Estimates, from a fitted model

Columns: ML-estimated elastic constant c44 [GPa]; ML-estimated bulk modulus B [GPa]
Ta0.66W0.34 = 90 230
intermetallic V<sub>2</sub>Pt = 100 240
Nb<sub>0.95</sub>Se<sub>0.05</sub>As (I4<sub>1</sub>md) = 90 170
GePbF<sub>4</sub> = 16 38
SrRbF3 = 16 43
Ca<sub>3</sub>CdSnO<sub>6</sub> (calcium cadmium tin oxide) = 59 120
GaAs0.97P0.03O4 = 30 40
K<sub>2</sub>SBr<sub>6</sub> (Fm-3m) = 10 17